Machine-learning estimates, not calculations

- SiTe₂(101̄0) (P3̄m1) grown on ZrCl₂(0001) (R3m): ML-predicted r²SCAN+rVV10 (remark: this method failed a lab check: work of separation) work of separation per unit area 0.19 J/m²
- P-421c Pd4Se(100) on Fm-3m Pd(100): ML-predicted r²SCAN+rVV10 work of separation per unit area 3.55 J/m²
- MoTe₂(0001) (P6₃/mmc) grown on RbCaF₃(100) (Pm3̄m): ML-predicted r²SCAN+rVV10 work of separation per unit area 0.24 J/m²
- Sr(001)/orthorhombic perovskite-structured YAlO₃(010): ML-predicted r²SCAN+rVV10 (remark: this method failed a lab check: a work of adhesion's change between two substrates) interface separation energy 2.38 J/m²
- ZnSiAs₂(101) (I4̄2d) grown on Bi₂O₂Se(101) (I4/mmm): ML-predicted r²SCAN+rVV10 work of separation per unit area 0.45 J/m²
- RuAl(110) on Zr-ended CaZrO3(010) (orthorhombic perovskite structure): ML-predicted r²SCAN+rVV10 (remark: this method failed a lab check: a work of adhesion's change between two substrates) interface separation energy 1.65 J/m²
- Ru₅Si₃(100) (Pbam) grown on FeSi₂(010) (Cmce): ML-predicted r²SCAN+rVV10 (remark: this method failed a lab check: work of separation) work of separation per unit area 4.18 J/m²
- IrGe₄(101̄0) (P3₁21) grown on Y₃TaO₇(110) (C222₁): ML-predicted r²SCAN+rVV10 (remark: this method failed a lab check: work of separation) work of separation per unit area 1.6 J/m²